These calculated values have been blurred a little, so none is exact

compound & space group & case & functional & remark & result \\
\hline
cubic Sc$_{2}$O$_{3}$ & - & Sc vacancy adjacent to Al substituting for Sc & approximate HSE & the host may rearrange around Al_Sc–v_Sc(+2); the host may rearrange around v_Sc(+2); a lower state of v_Sc(+2) may be missing & binding energy of the complex (positive means attraction) for Fermi level at the host's own trapped hole's level 0.39 eV \\
diamond cubic Si & Fd-3m & C on Si's site next to interstitial Cu & approximate HSE & C_Si–Cu_i(0) is lower with its parts further apart & binding energy of the complex (positive means attraction) for neutral pair from neutral constituents -0.21 eV \\